Estimates, from a fitted model

ML-estimated Young's modulus [GPa]
ZrTa4N5 | 472
Al3Ni2Sn | 162
Ta0.4V0.6C | 492
cubic Pt4.25Rh1.75 (Fm-3m, #225) | 227
Ti0.39Ta0.58Nb0.03C0.95Si0.05 | 497
NbFe2PS8 | 54
LiErSi | 123
NbBRh | 342
GaInO6Se | 160
Re0.5Ru0.5 | 506
Mg2Sb2Rb4O9 | 78
Er2Ga2Gd2Si6O21 | 164
AlAg5 | 88
CeMn2AsN | 144
Mn2.97Fe0.288Co0.012Ge | 157
Ta0.5184Mo0.0216Fe0.37Al0.09 | 266